Surrogate-model predictions

[ML-estimated HSE06 hybrid DFT] 4H-SiC (space group P6₃mc), pair made of Be substituting for Si and In substituting for C (Be_Si–In_C) (remark: shallow levels aren't counted): trap level E_t − E_v (0/-1) = 1.41 eV
[ML-HSE06 hybrid DFT] wurtzite ZnO, interstitial C (Cᵢ) diffusion, 2- charge state: migration barrier = 1.57 eV